Estimates for ideal, clean interfaces

* tetragonal TiH2(101) on a 1:2 ordered perovskite Ba3MgNb2O9(01-11) substrate: estimated r2SCAN+rVV10 (remark: this method failed a lab check: work of separation) work of separation 1.17 J/m²
* cubic TiRu(110) on an orthorhombic ScAlO3(001) substrate: estimated r2SCAN+rVV10 (remark: this method failed a lab check: work of separation) work of separation 2.59 J/m²
* I4/mmm MoSi2(101) on Pnma MoGe2(001): estimated r2SCAN+rVV10 work of separation 3.3 J/m²
* P42/mnm TaO2(100) on Pnma Co2Si(101): estimated r2SCAN+rVV10 work of separation 2.06 J/m²
* α-W(111) on a cubic Pd13Te3(111) substrate: estimated r2SCAN+rVV10 work of separation 5.13 J/m²
* F-43m AlSb(100) on Fm-3m CsF(100): estimated r2SCAN+rVV10 work of separation 0.77 J/m²
* B2 YAg(110) on a cubic TiN(100) substrate: estimated r2SCAN+rVV10 work of separation 1.8 J/m²
* F-43m CdTe(100) on F-43m TbNiSb(100): estimated r2SCAN+rVV10 work of separation 1.36 J/m²
* Fm-3m Cu(100) on P-6m2 GaSe(0001): estimated r2SCAN+rVV10 (remark: this method failed a lab check: work of separation) work of separation 0.73 J/m²
* Pmmn RuB2(110) on P63/mmc Zr2InN(0001): estimated r2SCAN+rVV10 work of separation 5.29 J/m²
* cubic ScPt(111) on a rhombohedral Y2C(0001) substrate: estimated r2SCAN+rVV10 work of separation 2.67 J/m²
* NiAs-type RhTe(10-10) on a palmierite-type Ba3P2O8(0001) substrate: estimated r2SCAN+rVV10 (remark: this method failed a lab check: work of separation) work of separation 0.29 J/m²
* fcc Au(111) on a palmierite-type Sr3V2O8(0001) substrate: estimated r2SCAN+rVV10 (remark: this method failed a lab check: work of separation) work of separation 0.57 J/m²
* Fm-3m Ag(100) on P-43m Cu3NbSe4(100): estimated r2SCAN+rVV10 (remark: this method failed a lab check: work of separation) work of separation 1.05 J/m²
* hexagonal BaAg5(10-10) on a tetragonal Sn(101) substrate: estimated r2SCAN+rVV10 work of separation 1.36 J/m²
* hexagonal Ti2GaC(0001) on a cubic BaO(100) substrate: estimated r2SCAN+rVV10 (remark: this method failed a lab check: work of separation) work of separation 1.51 J/m²